Estimates, from a fitted model

# ML-estimated shear modulus μ [GPa]; ML-estimated incompressibility [GPa]; ML-estimated highest Γ-point phonon frequency [cm^-1]; ML-estimated T_m [K]; ML-estimated volume per atom [Å³]
Gd0.85Lu0.15CoO2.968 = 98 190 681 2023 10.58
RbSrBr3 = 8.3 17 165 966 37.5
Er6In2NiSe9S4 = 29.0 61 313 1478 23.2
Ca2TiGeO6 = 106 180 804 1952 10.70
Pt0.8924Fe0.0776S2 = 34.8 51 360 1240 18.35
CsK2H6N3 = 10.3 17 2919 530 14.72
Eu3Au2 = 14.4 36 119 1150 30.8
SrH2Ir6S11 = 40.1 100 895 1438 17.09
samarium pyrogermanate (Sm2Ge2O7) = 57 140 862 1765 13.20
NaCdF3 = 22.9 57 450 1107 13.73
KCl0.8Br0.2 = 9.0 18 158 1005 32.1
Ba0.02SbSr0.98Cu = 35.4 54 183 1333 26.0
Co5Ge3 = 76 180 328 1326 12.10
ZnIn3Ni3 = 48.7 110 252 1097 16.28
Ti0.96Ga0.04 = 46.1 110 253 1713 17.38
Cs2Sr2Y4Mo2O15 = 45.3 100 831 1851 15.26
Sn0.95Ga0.05O2 = 99 210 792 2024 11.77
Cu2Ga0.01Ge0.99S3 = 30.5 76 406 1075 18.58
SrMgGe2O6 = 56 100 890 1653 12.48
CoRh7 [Fm-3m] = 140 260 239 1924 13.53
Cr3Nb4 = 65 200 327 2015 15.55
Cd2Si = 33.3 63 208 854 21.9
FeH2Cl2O7 = 14.6 25 2085 449 12.60
VCo = 71 200 236 1771 12.21